Properties predicted by machine learning for possibly hypothetical materials:

When Rb2BaSb2At2Pb2 (space group P-1, No. 2) is calculated with ML-HSE06, the predicted energy band gap is 0.92 eV.
When LaMoO4 (space group I41/a, No. 88) is calculated with ML-HSE06, the predicted energy band gap is 1.55 eV.